BaCa6Al4Cu15Ir3 [I4/mcm, tetragonal] by ML-DFT-r2SCAN -> elastic stiffness C11 124 GPa
SbS2 [P6_3/mmc, hexagonal] by ML-r2SCAN+rVV10 -> ε2^inter(2 eV) 3.32
tetragonal SrWO4(001) deposited on cubic ScB12(111), coincidence cell 2 by ML-r2SCAN+rVV10 -> smallest cross-interface atomic separation 1.46 Å
GaAl2P3 [Cc, monoclinic], Zr incorporated on the Al sublattice (Zr_Al), defect formation energy minimized over growth conditions by ML-r2SCAN with HSE06 band edges (remark: further charges may be stable) -> formation energy at the VBM for charge state -1 4.92 eV